ML-r²SCAN predicts that a BiPb gate on a-Al₂O₃ (remark: a learned potential made the glass; this method failed a lab check) has a metal gate effective work function of 4.18 eV.

ML-r²SCAN gives the (10-4) surface of NaPrO2 in P21/c (from the bulk band edges) (remark: 4f levels left out) an IP of 4.39 eV.

ML-r²SCAN gives LaIn₅ in P6/mmm a Drude plasma frequency of 5.37 eV.

ML-r2SCANh gives LaY₃V₄O₁₆ in C222 a formation energy from the elements of -3.31 eV per atom.

ML-r²SCAN gives ScON in P4/nmm a formation energy from the elements of -2.31 eV per atom.

ML-HSE06 + spin-orbit coupling gives the Mg₀.₀₆₂₅Cd₀.₉₃₇₅Te/magnesium telluride heterojunction on a (001) Zn₀.₃₇₅Cd₀.₆₂₅Te substrate (remark: this method failed a lab check) a barrier height for electrons going from the first layer to the second layer of 0.97 eV.

ML-r²SCAN gives CaFe₂Ge₂ in I4/mmm a Drude plasma frequency of 2.28 eV.

ML-r2SCAN+U gives YbCoO₃ in Pnma a modulus of elasticity in shear of 108 GPa.

ML-r2SCAN with HSE06 band edges gives ScCu/zinc telluride (001) (remark: this method failed a lab check) a Schottky barrier height for electrons of 0.87 eV.

ML-r2SCAN+rVV10 predicts that cubic Cu₃Au(110) on top of titanium disilicide (021) [Cmcm] (remark: this method failed a lab check) has an ideal work of separation of 3.07 J/m2.

ML-r²SCAN gives the (011̄5) face of BaZr₃C₂N₂ in R3̄m a work function Φ of 2.30 eV.

ML-r2SCAN+rVV10 with HSE06 band edges gives monolayer bismuth oxyiodide supported on iridium(100) (remark: this method failed a lab check) a Schottky barrier height for electrons of -0.34 eV.

ML-r2SCAN+rVV10 predicts that the (001) face of Ag₂Bi₂O₃ in P4/nmm has a γ_surf of 0.48 J/m2.

ML-r2SCAN+rVV10 gives ZnCO3·5H2O in P1 (at 300 K) a k_L (no isotope scattering) of 1.94 W/m·K.

ML-r2SCAN+rVV10 gives BeSc₂S₄ in P6₁ a compression modulus of 79 GPa.

ML-HSE gives AgBe₃AlO₅ in R3̄m an estimated electronic band gap of 3.68 eV.

ML-r²SCAN predicts that MgSc₂Nb₃N₆ in C2/m has a Drude plasma frequency of 3.64 eV.

ML-r²SCAN gives crystalline Cd3MoN4 on amorphous ZrO2 with 4.5 O/nm² between them (remark: a learned potential made the glass; this method failed a lab check) a metal gate effective work function of 4.55 eV.

ML-HSE06, on the structure from r2SCAN gives Gd₅Y₃O₁₂ in I2₁2₁2₁ an electronic dielectric constant of 3.66.

ML-r2SCAN+rVV10 with HSE06 band edges gives C_P in MgOP₂ in P6̄2m (remark: further charges may be stable) an acceptor ionization energy (0/-) of 0.46 eV.

ML-r2SCAN+rVV10 predicts that Zr3H5C5N11O14 in P3m1 has an average electron effective mass of 8.0 mₑ.

ML-r²SCAN predicts that the (110) face of MgZnS₂ in Pna2₁ has a r2SCAN-calculated oxygen adsorption energy ΔE_O of 1.49 eV.

an ML model of a dielectric-dependent hybrid + spin-orbit coupling predicts that the β-Al₀.₂₅In₀.₂₅Ga₁.₅O₃/β-In₀.₅Al₁.₅O₃ heterojunction on a (010) β-Al₀.₂₅In₀.₅Ga₁.₂₅O₃ substrate (remark: this method failed a lab check) has a barrier height for holes going from the first layer to the second layer of 0.28 eV.

ML-r²SCAN gives osmium sesquisilicide in Pbcn (remark: without LO-TO splitting) a highest-frequency Γ mode without LO–TO splitting of 532 1/cm.